Estimated by a model fitted to DFT

Pnma YCuS2 (100) on a P63/mmc LaSeF (10-10) substrate; ML-predicted r²SCAN+rVV10; interface separation energy 0.65 J/m^2